ML-DFT (r2SCAN) gives the (100) surface of LaMg2Pt (Cmcm) a surface energy of 1.05 J/m2.

ML-DFT (r2SCAN) predicts that Ga8Nb7AsO32(010) surface (Cm) has a surface energy of 1.02 J/m2.